Estimates for ideal, clean interfaces

OsAs₂(010) on top of strontium oxide (100) / ML-r2SCAN+rVV10 / ideal work of separation 0.51 J m-2
zinc tin antimonide (100) on top of cadmium tin arsenide (100) / ML-r2SCAN+rVV10 / ideal work of separation 1.44 J m-2
InSbS₃(001) on top of lanthanum nitride (100) / ML-r2SCAN+rVV10 / ideal work of separation 0.75 J m-2
hafnium(101̄0) on top of indium borate (101̄4) / ML-r2SCAN+rVV10 (remark: this method failed a lab check: work of separation) / ideal work of separation 2.55 J m-2
P63/mmc WSe2(0001) on P-3m1 MgBe2N2(0001) / ML-r2SCAN+rVV10 / ideal work of separation 0.33 J m-2
YPd₃(111) on top of erbium oxyselenide (0001) / ML-r2SCAN+rVV10 (remark: this method failed a lab check: work of separation) / ideal work of separation 1.51 J m-2
FeNi(100) on top of rubidium hexachloroplatinate (111) / ML-r2SCAN+rVV10 (remark: this method failed a lab check: work of separation) / ideal work of separation 1.33 J m-2
nickel chloride (0001) on top of cubic carbon(100) / ML-r2SCAN+rVV10 / ideal work of separation 0.66 J m-2
ZrRu(111) on top of copper gallium diselenide (110) / ML-r2SCAN+rVV10 (remark: this method failed a lab check: work of separation) / ideal work of separation 2.63 J m-2
silver iodide (110) on top of tin dioxide (100) / ML-r2SCAN+rVV10 / ideal work of separation 0.47 J m-2
gallium germanium telluride (0001) on top of Hf₂N₂S(0001) / ML-r2SCAN+rVV10 / ideal work of separation 0.31 J m-2
GST124(0001) on top of lithium phosphide (101̄0) / ML-r2SCAN+rVV10 / ideal work of separation 0.4 J m-2
polar orthorhombic hafnia-type zirconia(110) covered by cobalt(0001) / ML-r2SCAN+rVV10 (remark: this method failed a lab check: a work of adhesion's change between two substrates) / ideal work of separation 1.71 J m-2
MgPd(110) on top of Cu₂SnTe₃(010) / ML-r2SCAN+rVV10 / ideal work of separation 1.19 J m-2
lead selenide (100) on top of germanium monosulfide (100) / ML-r2SCAN+rVV10 / ideal work of separation 0.42 J m-2
N-terminated ditantalum nitride (112̄1) covered by ruthenium(0001) / ML-r2SCAN+rVV10 (remark: this method has passed no lab check, and failed one on pairs that react) / ideal work of separation 3.67 J m-2
PtAl(111) on top of gallium(II) sulfide (0001) / ML-r2SCAN+rVV10 (remark: this method failed a lab check: work of separation) / ideal work of separation 0.93 J m-2
PdHg(111) on top of PdCu₃(100) / ML-r2SCAN+rVV10 / ideal work of separation 2.83 J m-2
Fm-3m ThO2(111) on P4/nmm AgLaOS(001) / ML-r2SCAN+rVV10 / ideal work of separation 0.76 J m-2
hexagonal lanthanum(0001) on top of tantalum monoboride (001) / ML-r2SCAN+rVV10 / ideal work of separation 3.09 J m-2
TaIr₃(110) on top of NbRu(110) / ML-r2SCAN+rVV10 / ideal work of separation 5.44 J m-2
ceria(111) on top of sodium fluoride (100) / ML-r2SCAN+rVV10 / ideal work of separation 0.49 J m-2
copper aluminum disulfide (101) on top of barium hexafluorostannate (112̄0) / ML-r2SCAN+rVV10 / ideal work of separation 0.89 J m-2
rhenium(0001) on top of tantalum diboride (101̄1) / ML-r2SCAN+rVV10 / ideal work of separation 4.11 J m-2